TiVAs [Pmmn] by ML-DFT (r2SCAN) → elastic constant C$_{66}$ 135.0 GPa
Ca$_{2}$Pt$_{4}$ZnSn$_{3}$ [P-4m2] by ML-DFT (r2SCAN) → elastic constant C$_{66}$ 1.0 GPa
La5Pt2Sb [I4/mcm] by ML-DFT (r2SCAN) → elastic constant C$_{66}$ 19.0 GPa
MgPSe$_{2}$Te [C2/m] by ML-r2SCAN+rVV10 → elastic constant C$_{66}$ 26.9 GPa
Sc$_{4}$AgFe$_{3}$ [Pmmm] by ML-DFT (r2SCAN) → elastic constant C$_{66}$ 37.4 GPa
SrPdGeAs$_{2}$ [I4/mmm] by ML-DFT (r2SCAN) → elastic constant C$_{66}$ 24.0 GPa
La12Y6Cu4Ni5O36 [Cc] by ML-r2SCAN+U → elastic constant C$_{66}$ 60.2 GPa
Ag3In2 [P-4m2] by ML-DFT (r2SCAN) → elastic constant C$_{66}$ 21.7 GPa
Zr$_{2}$V$_{2}$GeC [I4/mmm] by ML-DFT (r2SCAN) → elastic constant C$_{66}$ 149.1 GPa
La$_{2}$MgCo$_{4}$Al$_{3}$ [P-4m2] by ML-DFT (r2SCAN) → elastic constant C$_{66}$ 32.1 GPa
Sr2LaMgN [P4/mmm] by ML-r2SCAN+rVV10 → elastic constant C$_{66}$ 24.3 GPa
W$_{2}$IrPt [Pmm2] by ML-DFT (r2SCAN) → elastic constant C$_{66}$ 162.2 GPa
Si$_{8}$H$_{4}$ClN$_{2}$OK [P2$_{1}$/c] by ML-r2SCAN+rVV10 → elastic constant C$_{66}$ 13.7 GPa
SrRhN [P4$_{2}$/mmc] by ML-DFT (r2SCAN) → elastic constant C$_{66}$ 23.1 GPa
Sc$_{4}$Re$_{2}$O [I4/mmm] by ML-DFT (r2SCAN) → elastic constant C$_{66}$ 72.6 GPa
Ca$_{2}$AlTaO$_{6}$ [C2/m] by ML-DFT (r2SCAN) → elastic constant C$_{66}$ 87.8 GPa
Mg$_{2}$Co$_{3}$Cu$_{9}$ [Cmcm] by ML-DFT (r2SCAN) → elastic constant C$_{66}$ 58.8 GPa
Sr$_{2}$ZnSbF$_{9}$ [I-42d] by ML-DFT (r2SCAN) → elastic constant C$_{66}$ 21.0 GPa
CuIn$_{2}$Te$_{4}$ [C2/m] by ML-r2SCAN+rVV10 → elastic constant C$_{66}$ 15.1 GPa
Sc$_{8}$CoRh$_{2}$ [C2/m] by ML-DFT (r2SCAN) → elastic constant C$_{66}$ 30.6 GPa
SiW2B4 [Immm] by ML-DFT (r2SCAN) → elastic constant C$_{66}$ 225.8 GPa
V3Ga2OF9 [C2/c] by ML-r2SCAN+U → elastic constant C$_{66}$ 18.2 GPa
Sr$_{2}$GaO$_{3}$Br [P4/nmm] by ML-DFT (r2SCAN) → elastic constant C$_{66}$ 87.9 GPa
Mg$_{10}$Cd$_{4}$SnTe$_{16}$ [Pma2] by ML-r2SCAN+rVV10 → elastic constant C$_{66}$ 11.5 GPa